ML estimates for possibly hypothetical materials

NaInCr4S8 (F-43m, no. 216)
functional: ML-r²SCAN
lattice vibrational free energy at 298 K: 8 meV/atom

weberite-type Y3TaO7 (C222_1, no. 20)
functional: ML-r²SCAN
lattice vibrational free energy at 298 K: 33 meV/atom

AgMn(OH)3Br (P2_1/m, no. 11)
functional: ML-r²SCAN+rVV10
lattice vibrational free energy at 298 K: 104 meV/atom

WTiN2 (I4_1/amd, no. 141)
functional: ML-r²SCAN
lattice vibrational free energy at 298 K: 37 meV/atom